Estimates, from a fitted model

For each compound: ML-estimated energy of formation [eV per atom]; ML-estimated Debye temperature θ_D [kelvin]
In-Fe-Os compound InFeOs2 (No. 225) 0.15, 270
In2CoO4 -1.75, 420
gold silver selenide Au2Ag4Se3 -0.12, 140
NaBBr4 -1.06, 130
CsRb0.09Tl0.81Cl3 -1.57, 130
Nb-Ce compound NbCe -0.01, 170
Te0.99S0.01 -0.02, 150
potassium indium fluoride K2InF6 -2.73, 240